# Neural-network predictions for real and hypothetical materials

With ML-r²SCAN+rVV10, we obtain for the Rb2Th(AsO4)2(110) surface (space group P2_1/c, #14) a surface energy per unit area of 0.6 J/m2.